Estimates, from a fitted model

For each compound: ML-estimated bandgap [eV]; ML-estimated highest phonon frequency [cm⁻¹]; ML-estimated thermal conductivity κ [W/(cm K)]; ML-estimated shear modulus [GPa]
rubidium hexabromoplatinate (Rb2PtBr6), 1.81 240 0.0065 7.0
Cu2GeSe2.6S0.4, 1.01 340 0.0114 25
Cs2WO0.56Cl5.44, 1.25 590 0.0064 7.1
orthorhombic Tl2HgGe3Te8 [P212121, No. 19], 0.81 250 0.00362 11
Cs1.92Rb0.08ZnSn3Te8, 1.18 220 0.00462 9
Zn0.06Mn0.94Sb2Se4, 0.62 220 0.0100 12
BaYF5, 9.83 460 0.0242 33
Mn0.9Mg0.1S2, 1.92 470 0.0306 34
CsAlSe2, 3.70 410 0.0104 7.0
K2SrO2, 4.23 320 0.0304 24
Eu4S7, 1.60 300 0.0194 34
Ta3ClSe2O12, 3.86 1000 0.0269 32
LiSbSiO5, 5.30 1100 0.0474 62
Sm3FeO6, 2.83 640 0.0318 61
Pr2Ho2SiO8, 5.39 870 0.0183 64
Sr0.96Ca0.04Y2O4, 5.58 620 0.0266 67